ML-r2SCAN with HSE06 band edges predicts that the point defect O_N in BiCa3N (Pm-3m) (in the growth that favours it most) (remark: further charges may be stable) has a formation energy at the VBM for charge state +1 of -1.1 eV.
ML-r2SCAN with HSE06 band edges predicts that the point defect Ti_Nb in lanthanum niobate (LaNbO4) (C2/c) (in the growth that favours it most) (remark: further charges may be stable) has a formation energy at the VBM for charge state +1 of 0.3 eV.
ML-r2SCAN+rVV10 with HSE06 band edges gives interstitial H in Nb2Se9 (P-1) (in the growth that favours it most) (remark: further charges may be stable) a formation energy at the VBM for charge state +1 of 0.9 eV.
ML-r2SCAN with HSE06 band edges predicts that P on Te's site in Bi2Te2O5(TeO3)2 (P21/c) (in the growth that favours it most) (remark: further charges may be stable) has a formation energy at the VBM for charge state +1 of 0.7 eV.
ML-r2SCAN with HSE06 band edges predicts that the point defect V_S in CdCu2SiS4 (I-42m) (in the growth that favours it most) (remark: further charges may be stable) has a formation energy at the VBM for charge state +1 of 1.8 eV.
ML-r2SCAN with HSE06 band edges predicts that Si on Al's site in MgAl2S4 (Pnma) (in the growth that favours it most) (remark: further charges may be stable) has a formation energy at the VBM for charge state +1 of -1.6 eV.
ML-r2SCAN with HSE06 band edges predicts that interstitial H in ZnCN2 (P-1) (in the growth that favours it most) (remark: further charges may be stable) has a formation energy at the VBM for charge state +1 of -0.3 eV.
ML-r2SCAN with HSE06 band edges predicts that F on O's site in In3AlO6 (R-3) (in the growth that favours it most) (remark: further charges may be stable) has a formation energy at the VBM for charge state +1 of -2.8 eV.
ML-r2SCAN+rVV10 with HSE06 band edges predicts that the point defect Hf_Cd in ZnCd2Te3 (Cc) (in the growth that favours it most) (remark: further charges may be stable) has a formation energy at the VBM for charge state +1 of 1.2 eV.
ML-r2SCAN+rVV10 with HSE06 band edges gives the point defect Se_i in Al2MgSe4 (P4/nbm) (in the growth that favours it most) (remark: further charges may be stable) a formation energy at the VBM for charge state +1 of 0.5 eV.
ML-r2SCAN with HSE06 band edges gives the point defect H_i in ordered Sr1.5Ca1.5P4IF (P1) (in the growth that favours it most) (remark: further charges may be stable) a formation energy at the VBM for charge state +1 of 0.3 eV.
ML-r2SCAN with HSE06 band edges predicts that the point defect Cl_O in bixbyite-type bismuth(III) oxide (in the growth that favours it most) (remark: further charges may be stable) has a formation energy at the VBM for charge state +1 of -0.5 eV.
ML-r2SCAN with HSE06 band edges predicts that the point defect Nd_Zn in Zn8O7S (Cm) (in the growth that favours it most) (remark: further charges may be stable) has a formation energy at the VBM for charge state +1 of -0.9 eV.
ML-r2SCAN with HSE06 band edges gives the point defect V_C in K2BC3N3 (Fdd2) (in the growth that favours it most) (remark: further charges may be stable) a formation energy at the VBM for charge state +1 of 1.1 eV.
ML-r2SCAN with HSE06 band edges gives N on O's site in MgZnO2 (R-3m) (in the growth that favours it most) (remark: further charges may be stable) a formation energy at the VBM for charge state +1 of 1.7 eV.
ML-r2SCAN+rVV10 with HSE06 band edges predicts that the point defect H_i in Bi2Ba4O (I4mm) (in the growth that favours it most) (remark: further charges may be stable) has a formation energy at the VBM for charge state +1 of 0.6 eV.
ML-r2SCAN with HSE06 band edges gives the point defect O_i in InLa3O6 (R-3) (in the growth that favours it most) (remark: further charges may be stable) a formation energy at the VBM for charge state +1 of 1.1 eV.
ML-r2SCAN with HSE06 band edges predicts that the point defect H_i in PtTiSi (F-43m) (in the growth that favours it most) (remark: further charges may be stable) has a formation energy at the VBM for charge state +1 of 0.9 eV.
ML-r2SCAN with HSE06 band edges gives Tm on Dy's site in Dy2O3 (P-3m1) (in the growth that favours it most) (remark: further charges may be stable) a formation energy at the VBM for charge state +1 of -0.2 eV.
ML-r2SCAN with HSE06 band edges gives interstitial N in Al35O3N33 (P3m1) (in the growth that favours it most) (remark: further charges may be stable) a formation energy at the VBM for charge state +1 of 3.1 eV.
ML-r2SCAN+rVV10 with HSE06 band edges predicts that the point defect H_i in Sn3TeS2 (P3m1) (in the growth that favours it most) (remark: further charges may be stable) has a formation energy at the VBM for charge state +1 of 1.2 eV.
ML-r2SCAN with HSE06 band edges predicts that F on O's site in Ca4P2O (F-43c) (in the growth that favours it most) (remark: further charges may be stable) has a formation energy at the VBM for charge state +1 of -1.4 eV.
ML-r2SCAN+rVV10 with HSE06 band edges gives the point defect Co_Ba in barium telluride (BaTe) (P63mc) (in the growth that favours it most) (remark: further charges may be stable) a formation energy at the VBM for charge state +1 of 1.6 eV.
ML-r2SCAN+rVV10 with HSE06 band edges gives Li on Cd's site in Cd4TeSeS2 (I-42m) (in the growth that favours it most) (remark: further charges may be stable) a formation energy at the VBM for charge state +1 of 1.4 eV.
ML-r2SCAN with HSE06 band edges predicts that the point defect Cl_O in α-bismuth tetratitanate (in the growth that favours it most) (remark: further charges may be stable) has a formation energy at the VBM for charge state +1 of -0.7 eV.
ML-r2SCAN with HSE06 band edges gives the point defect In_i in sodium hexafluoroindate (Na3InF6) (P21/c) (in the growth that favours it most) (remark: further charges may be stable) a formation energy at the VBM for charge state +1 of -2.5 eV.
ML-r2SCAN with HSE06 band edges gives the point defect V_Cu in TiZnCuKSe3S (Ama2) (in the growth that favours it most) (remark: further charges may be stable) a formation energy at the VBM for charge state +1 of 1.1 eV.
ML-r2SCAN with HSE06 band edges predicts that the point defect V_Se in MoGa2Al2Li4Se8S2 (I-42m) (in the growth that favours it most) (remark: further charges may be stable) has a formation energy at the VBM for charge state +1 of 1.6 eV.
ML-r2SCAN with HSE06 band edges gives the point defect Ge_Ga in ordered CuIn0.5Ga0.5O2 (P-3m1) (in the growth that favours it most) (remark: further charges may be stable) a formation energy at the VBM for charge state +1 of 0.1 eV.
ML-r2SCAN with HSE06 band edges predicts that the point defect Zn_La in lanthanum selenite (La2(SeO3)3) (Pnma) (in the growth that favours it most) (remark: further charges may be stable) has a formation energy at the VBM for charge state +1 of 1.6 eV.
ML-r2SCAN with HSE06 band edges predicts that vanadium incorporated on the Y sublattice in yttrium oxyfluoride (YOF) (P4/nmm) (in the growth that favours it most) (remark: further charges may be stable) has a formation energy at the VBM for charge state +1 of -1.1 eV.
ML-r2SCAN with HSE06 band edges gives Cl on O's site in BaZnO2 (Pnma) (in the growth that favours it most) (remark: further charges may be stable) a formation energy at the VBM for charge state +1 of -0.9 eV.